Output of a DFT surrogate (not calculations)

When a dilute Cr solute in Cu (Fm-3m) is calculated with ML-DFT (r2SCAN), the heat of solution from its element is 0.6 eV. When a-Al0.76P0.24O1.74 is calculated with ML-r²SCAN+rVV10 (remark: a learned potential made the glass), the Young's modulus is 115 GPa. When a Li3NbO3(160) slab (Pmn2_1, #31) is calculated with an ML model of the study of adsorption in HSE06 (starting from r²SCAN's structures), the adsorption energy of F by HSE06 is -2.2 eV. We ran ML-r²SCAN+rVV10 on Fm-3m ScAs(100) on R-3 ZnPdF6(01-12) (remark: this method failed a lab check) and found that its work of separation is 2.1 J/m².